Estimates, from a fitted model

Columns: ML-estimated fundamental gap [eV]; ML-estimated enthalpy of formation [eV/atom]; ML-estimated thermal conductivity k [W m⁻¹ K⁻¹]; ML-estimated bulk modulus [GPa]
ordered Mg0.8Cd0.2Se0.8S0.2: 3.32 -1.4 2.81 52
AgBi3S4.25Se0.75: 0.70 -0.30 0.54 44.9
CsAl5Cd4Te12: 2.24 -0.63 0.76 24.4
La2GdCrO6: 3.11 -3.5 2.39 157
CuBiSe2: 0.67 -0.31 0.76 49.9
La2SiSeO4 (space group Pbcm, orthorhombic): 3.35 -3.4 2.98 108
Ag2Al2GeO6: 3.39 -2.1 2.10 102
In0.6Ga0.4P: 1.84 -0.42 14.1 76
Al2Ge2Te5: 1.13 -0.37 1.12 29.4
Lu2MnZnS6: 2.00 -1.6 1.67 69
Mn2.97Co0.03P2O8: 5.13 -2.5 2.66 93
Rb2Sn(PSe3)2: 2.01 -0.64 0.62 16.8
Ge0.38O2Sn0.62: 3.93 -2.0 38.6 218
Ba2InScS5: 2.81 -1.9 1.08 52
Ag2PdBr6: 1.18 -0.41 0.62 23.6
Zn0.8Cd0.2Cu2SnS4: 1.47 -0.58 3.35 70
Sr0.94Zn0.06Se: 3.67 -2.2 3.62 47.3
Pb3As2S8: 1.86 -0.31 0.81 25.6
Na3As2Se3: 1.99 -0.78 1.00 22.9
Mn6Si3SnS13: 2.39 -0.9 1.37 52
Eu4ZrS3O5: 1.80 -3.0 2.92 110
CdSe0.9S0.1: 1.74 -0.73 3.92 54
Gd0.51Y0.49VO4: 3.63 -3.2 7.0 126
CsSnAsS5: 2.26 -0.62 0.88 17.4
Ba5C2Si2O13: 5.77 -3.0 1.79 65
Yb2Ni2O7: 1.27 -2.1 5.3 210
Zn0.4Ca2.6P2: 1.87 -1.2 2.44 53
AgAl0.86Ga0.14Te2: 2.05 -0.42 0.93 43.3
Cs2PbI5.3Br0.7: 1.65 -1.1 0.257 10.9
In2CuAg0.92Li0.08Se4: 1.08 -0.50 1.43 50
GaCuSe0.83S1.17: 2.10 -0.67 3.64 82
Gd11Ta3Ga2GeO29: 4.86 -3.4 1.58 151